Output of a DFT surrogate for possibly hypothetical materials (not simulated directly):

RaSe3O9 (Cc) by ML-HSE06 hybrid DFT => electronic permittivity 2.8
Ba4Zn2TcClF15 (P-4m2) by ML-HSE06, on the structure from r2SCAN => electronic permittivity in HSE06 2.5
monoclinic LaAu3Ga4O12 (P21/c, #14) by ML-HSE06 hybrid DFT => electronic permittivity 4.8
Ba7Ce2Si9O28 (Immm) by ML-HSE06 hybrid DFT => electronic permittivity 2.8
monoclinic KSmGeSe4 (P21, #4) by ML-HSE06 hybrid DFT => electronic permittivity 5.2
cubic barium iodide (F23, #196) by ML-r2SCAN and r2SCAN+rVV10 => electronic permittivity 3.6
tetragonal GaTiTaO6 (P42nm, #102) by ML-r2SCAN meta-GGA => electronic permittivity by r2SCAN 5.4
monoclinic YMoO4 (C2/c, #15) by ML-PBEsol+U => electronic permittivity 5.3